Surrogate-model predictions

At the estimated HSE06 level, In on Hf's site next to interstitial Li in HfO2 [Pca21] (remark: shallow levels aren't counted) shows a (0/2-) defect level below the bottom of the conduction band of 0.45 eV.